Machine-learning estimates (not first-principles results)

orthorhombic Fr$_{2}$TlYF$_{6}$ (space group Fdd2)
functional: ML-r2SCAN meta-GGA
hole mass: 2.11 m_0

monoclinic Sr$_{2}$Mg(SO$_{3}$)$_{2}$Cl$_{2}$ (space group P2$_{1}$/c)
functional: ML-r2SCAN+U
hole mass: 7.9 m_0